Approximate values from a learned model for real and hypothetical materials:

With ML-HSE06, we obtain for Ag2Se3 [R-3m] a predicted energy band gap of 0.0 eV.
With ML-r2SCAN, we obtain for melt-quenched amorphous Zr53W47 (remark: a learned potential made the glass) a mass density (ρ) of 11.3 g cm⁻³.
With ML-HSE06, we obtain for La3As2Te [Immm] a predicted energy band gap of 0.0 eV.
Calculations on AgNbO3/AgSbO3 on SrSnO3(001) with an ML model of a dielectric-dependent hybrid + spin-orbit coupling (remark: this method failed a lab check) yield a CBM of AgSbO3 relative to AgNbO3 of -1.3 eV.
With ML-r2SCAN, we obtain for C and Pd on each other's sites in Pd20Bi3MgC12 [C2/m] (charge: 0) an energy required to interchange two atoms on nearby lattice sites of 3.6 eV.
Calculations on Mo2NbTa8 [C2/m] with ML-r2SCAN yield a predicted energy band gap of 0.0 eV.
Calculations on Ba2Cu2O3 [C2/m] with ML-r2SCAN yield an electron effective mass m* of 0.9 m0.
With ML-PBEsol, we obtain for the (11-21) surface of LaGeIr [P-31m] a WF of 3.6 eV.
With ML-r2SCAN, we obtain for a (1 1 0) slab of Pd2MnSc [Fm-3m] a WF of 3.9 eV.
With ML-r²SCAN+rVV10, we obtain for a (1 0 -1) slab of BeCa2AsP [C2/m] a surface energy σ of 0.8 J/m^2.
With ML-HSE06, we obtain for CaReO4I·2H2O [Cmcm] a high-frequency dielectric constant of 3.0.
With ML-r2SCAN, we obtain for a (11-21) slab of Pd3CsS4 [P6/mmm] a WF of 4.7 eV.
Calculations on amorphous Hf63Mg21Al16 oxide with ML-r²SCAN with HSE06's shift (remark: a learned potential made the glass; this method failed a lab check) yield a predicted Tauc bandgap Eg of 5.6 eV.
Calculations on Fe2TaRbS7 [Immm] (300 K) with ML-r2SCAN yield an isotopically pure κph of 1.6 W/mK.
With ML-HSE06 + spin-orbit coupling, we obtain for the interface of Al0.1875Ga0.8125As0.3125Sb0.6875 with Al0.375Ga0.625As0.4375Sb0.5625, coherently strained to (001)-oriented GaAs (remark: this method failed a lab check) a CBM of Al0.375Ga0.625As0.4375Sb0.5625 relative to Al0.1875Ga0.8125As0.3125Sb0.6875 of 0.0 eV.
Calculations on a (1 0 2) slab of Nb2SnZn [I-42d] with ML-r2SCAN yield a WF of 4.3 eV.